Estimates, from a fitted model

Columns: ML-estimated band gap [eV]; ML-estimated nanoindentation hardness [GPa]; ML-estimated formation enthalpy [eV/atom]; ML-estimated modulus of elasticity [GPa]
BS3Y | 2.90, 3.6, -1.5, 80
Zn3O4 | 2.96, 5.7, -1.5, 126
NaTeS6Ag2 | 1.93, 1.4, -0.27, 29.4
LiAl0.75Ga0.25S2 | 4.37, 2.9, -1.4, 59
Eu2S3 | 1.69, 2.9, -2.2, 85
Y0.9Gd0.1MnO3 | 1.35, 14, -3.0, 187
CdS0.48Se0.52 | 2.00, 1.0, -0.76, 46.4
Y3SCl3O6 | 5.91, 3.0, -3.0, 78
Sn0.75Zr0.25O2 | 4.18, 11, -2.4, 257
Pr6S17Si4 | 3.00, 3.2, -1.8, 71
CuLa0.25Bi0.75SeO [P4/nmm] | 0.84, 1.8, -1.1, 80
La5P2S9Cl3 | 3.15, 2.4, -1.9, 58
InN0.87P0.13 | 0.79, 7.5, -0.12, 136
Ge0.54Sn0.46O2 | 4.01, 14, -2.0, 292
Ag6In2Na2SiSe9 | 1.72, 1.5, -0.51, 34.4
ZrRb2Cl4F2 | 5.08, 1.1, -2.7, 25.2